Surrogate-model predictions

monoclinic HfO$_{2}$ (P2$_{1}$/c), Li–vacancy complex (LiHf–VO) | ML-predicted HSE (remark: shallow levels aren't counted) | (2−/−) double acceptor level above the valence band 4.77 eV
wurtzite AlN, Ti–Cr complex (Ti$_{\mathrm{Al}}$–Cr$_{\mathrm{i}}$) | ML-HSE (remark: shallow levels aren't counted) | (+/2+) double donor level above the valence band 2.46 eV